Within ML-r2SCAN+rVV10 with HSE06 band edges, P-3m1 MgAl2C2(0001) on I-42d CdSnP2(110) is found to have a valence band offset of the film with respect to the substrate of 0.26 eV.

Within ML-r²SCAN, the (0 3 1) facet of La₂Zr₂O₇ (lanthanum zirconium oxide) (Pmmn, no. 59) is found to have an ionization potential (IP) of 5.79 eV.

Within ML-r2SCAN+rVV10 with HSE06 band edges, P63/mmc Ti(10-10) on R-3m TlSbTe2(10-14) (remark: this method failed a lab check) is found to have an electron injection barrier of 0.02 eV.

InPt on amorphous HfO2 was studied in ML-r²SCAN (remark: a learned potential made the glass; this method failed a lab check), where its WF_eff equals 4.19 eV.

A neutral Cu vacancy in CuScO2 (R-3m) (Cu-rich) was studied in ML-r²SCAN, where its formation energy E_f equals 1.26 eV.

Within ML-GGA-PBEsol, CaGeTeS₆ (0001) (P312, no. 149) is found to have an ionization potential (IP) of 6.21 eV.

Within ML-r2SCAN with hybrid band edges, the Ho₀.₅Mg₀.₅O₀.₇₆N₀.₃₃/GaN interface (remark: a learned potential made the glass; this method failed a lab check; 4f levels left out) is found to have a ΔE_c (insulator minus the semiconductor) of 0.59 eV.

Within an ML model of the study of adsorption in HSE06 (starting from r2SCAN+rVV10's structures), Cu₂C₃S₃ (0 1 0) (P1̄, no. 2) is found to have a S adsorption energy (HSE06) of 0.74 eV.

Within ML-r2SCAN+rVV10, Cs3Y3PuSe8 (R-3m) is found to have an effective mass of electrons of 8.1 m0.

Zn₄Si₁₀S₂₃F₂ (P1, no. 1) was studied in ML-r²SCAN (remark: without LO-TO splitting), where its highest optical phonon frequency at Γ equals 686 cm-1.

Within ML-r²SCAN, a Nb₃Ir gate electrode on HfO₂ (remark: a learned potential made the glass) is found to have an unrelaxed W_ad of 3.10 J m⁻².

Within ML-r2SCAN with HSE06's shift, GeSbTe glass (atomic ratio Ge:Sb:Te = 4:17:79) (remark: a learned potential made the glass; this method failed a lab check) is found to have an estimated Tauc gap energy E_T of 0.50 eV.

P42/mnm RuO2(110) on Pca21 ZrO2(100) was studied in ML-r2SCAN+rVV10 with HSE06 band edges (remark: this method failed a lab check), where its electron injection barrier equals 2.97 eV.

Within ML-r2SCAN+rVV10, NbFrAgI₆ (R3̄, no. 148) is found to have a shear elastic modulus of 6.9 GPa.

Within ML-r2SCAN+rVV10, monolayer ZrNCl on a RhTe₂ electrode is found to have a work per unit area to rigidly separate the interface of 0.22 J m⁻².

Al₉Au₂Y₃ (0 1 0) (Immm, no. 71) was studied in ML-r²SCAN, where its surface energy per unit area equals 1.26 J m⁻².